Surrogate-model predictions

Calculations on an interstitial F atom paired with an interstitial K atom in o-hafnia (Pca2_1) with surrogate HSE06 yield a binding energy (positive if they attract) (F_i(-1) + K_i(+1) → F_i–K_i(0)) of 0.57 eV.